Estimates, from a fitted model

Table. ML-estimated thermal conductivity [W/(cm K)].
Zn6MgGeS3O18 | 0.0207
AlNaGe3O8 | 0.0273
NbMnO3 | 0.0377
Fe2Ta2Sr | 0.071
MoS1.83Zn0.17 | 0.055
BiZnK [P4/nmm, No. 129] | 0.0175
CuEr1.72Sn0.28S4 [Fd-3m, No. 227] | 0.0134
Ga6Zn3Sr9As2P12 | 0.0153
MnGeP2 | 0.132
Cr0.02Fe1.98HgO4 | 0.0428
PtCd2Sr4S7 | 0.0097
OsS1.84Te0.16 | 0.119
BiLiSe2 | 0.0081
Ag5RbTe3 | 0.00193
LuAlRb2F8 [I41/a, No. 88] | 0.0148
Cu3SbI4 | 0.0101
O4Tm2Zn | 0.0486
Pb0.33Sn0.67S | 0.0057
Si0.6Ge2.4N3.71O0.22 | 0.170
Mg2Ge0.9Si0.1 | 0.0426
Ag2RbI3 | 0.00164
Tl10In7 | 0.423
Al0.7B0.3N | 0.199
BiGeSe3 | 0.0091
HfAg2BeS4 | 0.0076
Ta0.34Ce0.66 | 0.083
CsTl5Te3 | 0.00355
NiSbOBr2 | 0.0141
CrAs0.97P0.03S3 | 0.0209
BiSCl0.24I0.76 | 0.0067
ZrAg2BaSe4 | 0.00499
BaTl2Se2 | 0.0079